fcc thorium(111) on top of tetragonal titanium trialuminide (101) by ML-r²SCAN+rVV10 (remark: this method failed a lab check) => ideal work of separation (W$_{sep}$) 2.90 J/m^2
I4/mmm MoSi2(001) on P42/mnm GeO2(110) by ML-r²SCAN+rVV10 (remark: this method failed a lab check) => ideal work of separation (W$_{sep}$) 1.58 J/m^2
P63/mmc Ti2AlC(0001) on I4/mmm K2HgO2(001) by ML-r²SCAN+rVV10 (remark: this method failed a lab check) => ideal work of separation (W$_{sep}$) 2.70 J/m^2
bcc lithium(110) on top of hexagonal SrAgP(10$\bar{1}$0) by ML-r²SCAN+rVV10 (remark: this method failed a lab check) => ideal work of separation (W$_{sep}$) 1.16 J/m^2
cubic niobium carbide (100) on top of cubic gallium antimonide (111)A by ML-r²SCAN+rVV10 (remark: this method failed a lab check) => ideal work of separation (W$_{sep}$) 1.08 J/m^2
cubic YIr$_{2}$(100) on top of cubic lanthanum monotelluride (100) by ML-r²SCAN+rVV10 (remark: this method failed a lab check) => ideal work of separation (W$_{sep}$) 2.21 J/m^2
monoclinic germanium disulfide (001) on top of trigonal praseodymium(III) oxide (0001), lattice match 2 by ML-r²SCAN+rVV10 (remark: this method failed a lab check) => ideal work of separation (W$_{sep}$) 0.32 J/m^2
Pm-3m YMg(100) on R-3m AgInO2(01-12) by ML-r²SCAN+rVV10 (remark: this method failed a lab check) => ideal work of separation (W$_{sep}$) 4.13 J/m^2
hexagonal nickel arsenide (10$\bar{1}$0) on top of tetragonal AlGaAs$_{2}$(112) [zincblende (110)] by ML-r²SCAN+rVV10 (remark: this method failed a lab check) => ideal work of separation (W$_{sep}$) 0.95 J/m^2
Fddd TiSi2(010) on P-31m SrSb2O6(11-20) by ML-r²SCAN+rVV10 (remark: this method failed a lab check) => ideal work of separation (W$_{sep}$) 2.82 J/m^2
titanium disilicide (021) (Cmcm) on top of monoclinic strontium pyroborate (001) by ML-r²SCAN+rVV10 (remark: this method failed a lab check) => ideal work of separation (W$_{sep}$) 0.88 J/m^2
chalcopyrite magnesium germanium phosphide (001) on top of tetragonal Ba$_{2}$ZrO$_{4}$(001) by ML-r²SCAN+rVV10 (remark: this method failed a lab check) => ideal work of separation (W$_{sep}$) 1.05 J/m^2
monoclinic tantalum diantimonide (20$\bar{1}$) on top of rhombohedral diyttrium carbide (10$\bar{1}$4) by ML-r²SCAN+rVV10 (remark: this method failed a lab check) => ideal work of separation (W$_{sep}$) 2.06 J/m^2
Fm-3m Pt(110) on Pbam PbZrO3(001) by ML-r²SCAN+rVV10 (remark: this method failed a lab check) => ideal work of separation (W$_{sep}$) 1.84 J/m^2
rock-salt cadmium oxide (100) on top of tetragonal Ga$_{2}$AsP(100) [zincblende (110)] by ML-r²SCAN+rVV10 (remark: this method failed a lab check) => ideal work of separation (W$_{sep}$) 0.98 J/m^2
monoclinic gallium oxide (100) on top of cubic iron(100) by ML-r²SCAN+rVV10 (remark: this method failed a lab check) => ideal work of separation (W$_{sep}$) 2.09 J/m^2
fcc copper(111) on top of cubic germanium(111), lattice match 2 by ML-r²SCAN+rVV10 (remark: this method failed a lab check) => ideal work of separation (W$_{sep}$) 2.37 J/m^2
hexagonal cadmium sulfide (11$\bar{2}$0) on top of monoclinic bismuth vanadate (010) by ML-r²SCAN+rVV10 (remark: this method failed a lab check) => ideal work of separation (W$_{sep}$) 0.59 J/m^2
P-3m1 Ta2C(0001) on Fm-3m BaSe(100), fit 2 by ML-r²SCAN+rVV10 (remark: this method failed a lab check) => ideal work of separation (W$_{sep}$) 1.28 J/m^2
cubic silicon(111) on top of rhombohedral Ca$_{2}$Pt$_{3}$O$_{8}$(0001) by ML-r²SCAN+rVV10 (remark: this method failed a lab check) => ideal work of separation (W$_{sep}$) 2.43 J/m^2
I4/mcm Zr2Ni(211) on Fm-3m LiI(100) by ML-r²SCAN+rVV10 (remark: this method failed a lab check) => ideal work of separation (W$_{sep}$) 0.81 J/m^2
tetragonal tin(100) on top of yttrium dialuminide (10$\bar{1}$1) (P6/mmm) by ML-r²SCAN+rVV10 (remark: this method failed a lab check) => ideal work of separation (W$_{sep}$) 1.64 J/m^2
antifluorite potassium telluride (111) on top of Lu$_{2}$MoO$_{6}$(100) (P2/c) by ML-r²SCAN+rVV10 (remark: this method failed a lab check) => ideal work of separation (W$_{sep}$) 0.78 J/m^2
rhombohedral indium monoselenide (0001) on top of monoclinic InGa$_{3}$N$_{4}$(010) [wurtzite (11-20)] by ML-r²SCAN+rVV10 (remark: this method failed a lab check) => ideal work of separation (W$_{sep}$) 0.37 J/m^2